Estimates for ideal, clean interfaces

We ran ML-r²SCAN+rVV10 on P-3m1 SiTe2(10-10) on P63/mmc Zr2InN(10-10) and found that its W_sep is 1.39 J/m2.